Estimates, from a fitted model

The ML-estimated energy gap of In5As3Se2.7S0.3 (Pmm2) is 1.58 electron volts.
- ordered CsIn0.5Ga0.5Te2 (I4/mcm): ML-estimated band gap ~ 1.23 eV
MoCaP2O7 / ML-estimated band gap / 3.01 eV
Room-temperature ML-estimated band gap E_g of Te0.25O0.75I: 1.4 eV
Rb2SeI5.85Br0.15 features an ML-estimated bandgap of 1.42 eV.
One useful number: Ca1.92Sr0.08KNb3O10 has an ML-estimated band gap E_g of 3.7 electron volts.
Per our discussion, LaTl2Al3S10Ag6 has an ML-estimated band-gap energy of 1.8 eV.
entry: SmBTe3 | ML-estimated E_g | 0.80 electron-volts
Typical ML-estimated fundamental band gap of CsTe1.99Se0.01O6: 0.8 eV
Pb0.5Sr0.5Ti0.98Fe0.02O3 has an ML-estimated band gap energy that is 3.0 electronvolts.
Bear in mind that Be0.14Zn0.86O has an ML-estimated E_g of 3.8 eV.
As discussed, the ML-estimated band gap energy of CsTi0.2W1.8O6 is 3.18 eV.